- VMn₆Sc₅ (C2/m, No. 12): ML-r²SCAN K 65 GPa
- ZnGaTlSe₄ (I4̄, No. 82): ML-r²SCAN K 38 GPa
- NdPd₃Si₂ (P6/mmm, No. 191): ML-r²SCAN K 146 GPa
- BaEuTe₃AsSe₆O₆ (P312, No. 149): ML-r²SCAN K 26 GPa
- La₁₂PdSn₃ (P4/mmm, No. 123): ML-r²SCAN K 41 GPa
- HfZrSi₂Ni₂ (C2/m, No. 12): ML-r²SCAN K 177 GPa
- SrY2Bi2 (P-3m1): ML-r2SCAN+rVV10 K 41 GPa
- Tl2Te2S (C2/m): ML-r2SCAN+rVV10 K 20 GPa
- Pd₃AgBi₆ (R3̄m, No. 166): ML-r²SCAN K 70 GPa
- Rb₂Ti(IO₃)₆ (R3̄, No. 148): ML-r²SCAN K 27 GPa
- CaRhAu₄ (Pmma, No. 51): ML-r²SCAN K 115 GPa
- CaRhGa2 (Pnma): ML-r²SCAN K 87 GPa
- NiWO₄ (P2/c, No. 13): ML-r2SCAN+U K 177 GPa
- Ag₆InSn (P6̄m2, No. 187): ML-r²SCAN K 92 GPa
- IrS₂ (Pnma, No. 62): ML-r²SCAN K 138 GPa
- Mg₃Te₂Se (Imm2, No. 44): ML-r²SCAN K 41 GPa